Learned estimates of DFT results (not first-principles results).

1. Ga₂O₃(011̄2) (R3̄c)/SnO(001) (P4/nmm) interface: ML-r2SCAN+rVV10 with HSE06 band edges valence band offset (film relative to the substrate) -3.11 eV
2. ZrS₂(0001) (P3̄m1)/SrAl₄O₇(110) (C2/c) interface, fit 2: ML-r2SCAN+rVV10 with HSE06 band edges valence band offset (film relative to the substrate) 0.23 eV
3. P63mc GaN(10-10) on Fm-3m BaO(100): ML-r2SCAN+rVV10 with HSE06 band edges valence band offset (film relative to the substrate) 0.68 eV
4. Pm-3m BaZrO3(110) on Pca21 HfO2(100): ML-r2SCAN+rVV10 with HSE06 band edges valence band offset (film relative to the substrate) 0.27 eV
5. P63/mmc CuAlO2(10-10) on F-43m BAs(110): ML-r2SCAN+rVV10 with HSE06 band edges valence band offset (film relative to the substrate) -1.38 eV
6. GeTe(110) (Fm3̄m)/BeF₂(101̄0) (P3₁21) interface: ML-r2SCAN+rVV10 with HSE06 band edges valence band offset (film relative to the substrate) 6.93 eV
7. MgAs₄(100) (P4₁2₁2)/LaYO₃(001) (Pnma) interface: ML-r2SCAN+rVV10 with HSE06 band edges valence band offset (film relative to the substrate) 2.23 eV
8. TiS₃(001) (P2₁/m)/WSe₂(0001) (P6₃/mmc) interface, fit 2: ML-r2SCAN+rVV10 with HSE06 band edges valence band offset (film relative to the substrate) -0.66 eV
9. SiSe₂(110) (Ibam)/CuInSe₂(110) (I4̄2d) interface: ML-r2SCAN+rVV10 with HSE06 band edges valence band offset (film relative to the substrate) -1.14 eV
10. AlInAs₂(100) (P4̄m2) [zincblende (110)]/Te(101̄0) (P3₁21) interface: ML-r2SCAN+rVV10 with HSE06 band edges valence band offset (film relative to the substrate) -0.61 eV
11. Si(100) (Fd3̄m)/Y₃TaO₇(100) (C222₁) interface: ML-r2SCAN+rVV10 with HSE06 band edges valence band offset (film relative to the substrate) 3.38 eV
12. PbTe(110) (Fm3̄m)/In₆S₇(101) (P2₁/m) interface: ML-r2SCAN+rVV10 with HSE06 band edges valence band offset (film relative to the substrate) -0.05 eV
13. MoS₂(0001) (R3m)/PrBr₃(101̄1) (P6₃/m) interface: ML-r2SCAN+rVV10 with HSE06 band edges (remark: 4f levels left out) valence band offset (film relative to the substrate) 2.03 eV
14. AlF₃(011̄2) (R3̄c)/MgTa₂O₆(101) (P4₂/mnm) interface: ML-r2SCAN+rVV10 with HSE06 band edges valence band offset (film relative to the substrate) -3.28 eV
15. As₂Te₃(001) (C2/m)/MoSe₂(0001) (P6₃/mmc) interface: ML-r2SCAN+rVV10 with HSE06 band edges valence band offset (film relative to the substrate) 0.49 eV
16. K₂O(111) (Fm3̄m)/Cu₂ZnGeSe₄(001) (I4̄2m) interface: ML-r2SCAN+rVV10 with HSE06 band edges valence band offset (film relative to the substrate) -0.25 eV
17. P-3m1 CaMg2Bi2(0001) on Cmce LaOS(110): ML-r2SCAN+rVV10 with HSE06 band edges valence band offset (film relative to the substrate) 1.60 eV
18. LaAlO₃(101̄1) (R3̄c)/RbHoSe₂(101̄1) (R3̄m) interface: ML-r2SCAN+rVV10 with HSE06 band edges (remark: 4f levels left out) valence band offset (film relative to the substrate) -2.07 eV
19. MnTe(0001) (P6₃/mmc)/Si(110) (Fd3̄m) interface, fit 2: ML-r2SCAN+rVV10 with HSE06 band edges valence band offset (film relative to the substrate) 0.28 eV
20. BaTiO₃(112̄0) (R3m)/Ca₃SiO(100) (Pnma) interface: ML-r2SCAN+rVV10 with HSE06 band edges valence band offset (film relative to the substrate) -3.84 eV
21. Ca₂AsI(0001) (R3̄m)/CaSnF₆(112̄0) (R3̄) interface: ML-r2SCAN+rVV10 with HSE06 band edges valence band offset (film relative to the substrate) 6.51 eV
22. BaSrTi₂O₆(100) (I4mm) [perovskite (110)]/Ge(110) (Fd3̄m) interface: ML-r2SCAN+rVV10 with HSE06 band edges valence band offset (film relative to the substrate) -3.53 eV
23. GaAs(110) (F4̄3m)/AgYTe₂(100) (P4̄2₁m) interface: ML-r2SCAN+rVV10 with HSE06 band edges valence band offset (film relative to the substrate) 0.13 eV
24. CdSe(101̄0) (P6₃mc)/PtP₂(110) (Pa3̄) interface: ML-r2SCAN+rVV10 with HSE06 band edges valence band offset (film relative to the substrate) -0.46 eV